{"compound": "cubic HfZr3N4 (hafnium zirconium nitride)", "space_group": "#227", "method": "ML-DFT-r2SCAN", "optical reflectivity R at 650 nm [%]": 93.0}
{"compound": "monoclinic Ti-Ga-Ag compound Ti4GaAg", "space_group": "#12", "method": "ML-DFT-r2SCAN", "optical reflectivity R at 650 nm [%]": 58.2}